crystal  theory  remark  n-type Schottky barrier [eV]
3C-SiC(001) covered by Er₂Pt  ML-r²SCAN with HSE06 band edges  this method failed a lab check; 4f levels left out  0.47
V3Sb on BAs(001)  ML-r²SCAN with HSE06 band edges  this method failed a lab check  1.16
Si(111) covered by RhBi, with Er segregation  ML-r²SCAN with HSE06 band edges  this method failed a lab check; 4f levels left out  0.46
ScSe on CdSe(0001)  ML-r²SCAN with HSE06 band edges  this method failed a lab check  -0.35